Please note that all values here are machine-learned estimates of the indicated method's results, not actual calculations or measurements. Some random noise has been added.

The surrogate r2SCAN data give the segregation energy (minimum dopant energy over interface sites minus its energy within the semiconductor) for a substitutional Be atom where MoSi2 meets Ge(111) (remark: an idealized interface) as -0.3 eV.
When the Cr(110)/rock salt-type NaF(001) boundary decorated with F at an areal density of 12.8 nm^-2 (remark: not checked against measurements) is treated with surrogate r2SCAN, the work of separation (relaxed, with the impurity staying on whichever surface gives the lower energy) is 0.2 J/m².
Going by surrogate r2SCAN+rVV10, the impurity-modified work of separation for Nb(110) on Ti-ended Mn5Si3-type Ti5Si3(0001) with S at 2.8 atoms per nm² where the two meet (remark: this method has passed no lab check, and failed one on pairs that react) should be 3.0 J/m².
Surrogate r2SCAN | the WNi4/Si(111) heterointerface hosting B at a site normally held by Si (remark: an idealized interface) | interface segregation energy | -0.59 eV
Note on interstitial Pd at the buried interface of CuSe2 (relaxed from COD 4105298)-covered Ge(111) (remark: an idealized interface): segregation energy per dopant atom with surrogate r2SCAN is -1.0 eV.
With the surrogate r2SCAN+rVV10 functional, the interfacial work of separation (both surfaces relaxed, impurity retained by the one that binds it more strongly) for Y2O3(110) (bixbyite structure) coated with Ni(111), with 6.3e14 S atoms per square centimetre at the boundary (remark: this method failed a lab check: a work of adhesion's change between two substrates) works out to 0.99 J/m2.
Property: neutral-pair binding energy; system: As substituting for Si and the Cd-on-Ge substitution side by side in SiGe (F-43m); surrogate HSE06 value: 2.0 eV.
System: a substitutional In atom at the Si(110) face beneath a layer of LaSn3 (remark: an idealized interface); functional: surrogate r2SCAN; segregation energy (energy change on moving the dopant from inside the semiconductor to its most stable interface site): -1.9 eV.
Result for Co substituting for Si with Sr at a site normally held by Si as its nearest neighbour in SiGe, ordered as zinc blende (the real alloy is random) (remark: all defects neutral), surrogate HSE06 level, defect-defect binding energy: 0.7 eV.
Result for Sc at an interstitial site with the Ge_In substitutional defect as its nearest neighbour in InP, surrogate HSE06 level, binding energy (cost of moving the two defects far apart, all species neutral): -0.5 eV.
In this work, the capture energy (drop in energy on adding one neutral interstitial to the neutral cluster) for the defect in Si (Fd-3m) made by adding a single vanadium interstitial to a vacancy whose nearest neighbours include three Sn at the surrogate HSE06 level is about 2.1 eV.
Modelling the Y(0001)/TaN(10-11) (ε-TaN structure) boundary decorated with H at a dose of 3.6e14 cm^-2 (remark: this method has passed no lab check, and failed one on pairs that react) with surrogate r2SCAN+rVV10, one finds that the relaxed adhesion energy (work per area to split the interface, minimized over which surface keeps the impurity) is 3.2 J/m2.
Property: segregation energy (minimum dopant energy over interface sites minus its energy within the semiconductor); system: an interstitial Ti atom at the boundary between Si(001) and a film of Mo (bcc) (remark: an idealized interface); surrogate r2SCAN value: -2.0 eV.
Next is the interface between TiN(001) and ζ-Fe2N-type Mo2C(111) containing 7.5 atoms/nm² of C (remark: not checked against measurements), where surrogate r2SCAN puts the interfacial work of separation (both surfaces relaxed, impurity retained by the one that binds it more strongly) at about 1.08 J/m².
What does surrogate r2SCAN give for the segregation energy per atom (most stable interface position minus a position inside the semiconductor) of a single Zr interstitial where amorphous In0.9P0.1O1.6 meets Si(001) (remark: an idealized interface; a learned potential made the glass)? about -4.03 eV.
Question: For Te substituting for C as a nearest neighbour of a single Ni atom replacing Si in SiC (F-43m), what is the binding energy (separated minus paired, all defects neutral) in surrogate HSE06? Answer: about 3.3 eV.
The surrogate HSE06 prediction for the binding energy (cost of moving the two defects far apart, all species neutral) of a pair of adjacent defects in bixbyite Sc2O3 comprising W on the Sc sublattice and a single Cu interstitial is 0.3 eV.
Within the surrogate HSE06 approximation, the defect binding energy (pair and separate parts all uncharged, positive means bound) for Ta on the Sr sublattice and N at an interstitial site in adjacent positions in the tetragonal SrTiO3 lattice takes the value 4.89 eV.
